Estimated by a model fitted to DFT

Formula; Functional; Remark; W_sep [J/m²]
Pt(100)/YMg(111) interface; estimated r2SCAN+rVV10; -; 4.55
Hf(0001)/rhombohedral trifluoride-type AlF₃(112̄0); estimated r2SCAN+rVV10; this method failed a lab check: a work of adhesion's change between two substrates; 1.13